Rough figures, taken from calculations and perturbed at random

At the approximate HSE06 level, the 1NN complex of Mg at a site normally held by Hf with an interstitial H atom in monoclinic HfO2 shows an association energy for Mg_Hf(-2) + H_i(+1) → Mg_Hf–H_i(-1) of 1.1 eV.